Compound & Symmetry & System & Theory & Remark & Result \\
\hline
NaCu5I12 & P-1 & (001) surface & ML-RPBE & - & ΔE_O (RPBE) 2.46 eV \\
HS8Zr3 & R-3m & - & ML-r²SCAN+rVV10 & - & plasma frequency 2.01 eV \\
SiC(110) [F-43m] with a RbCl(100) overlayer & - & - & ML-r²SCAN+rVV10 & this method failed a lab check & work of separation 0.45 J m-2 \\
La2S3Y(01-13) surface & P-3m1 & - & ML-r2SCAN & - & surface energy 0.80 J m-2 \\